# Estimates from a network trained on simulations for possibly hypothetical materials (not first-principles results)

H in an interstitial position in GaYO<sub>3</sub> (space group Pnma) was studied in an ML model of the study of a defect (r2SCAN, against HSE06's band edges) (remark: further charges may be stable), where its defect formation energy at mid-gap under the most favorable growth conditions equals 1.26 eV.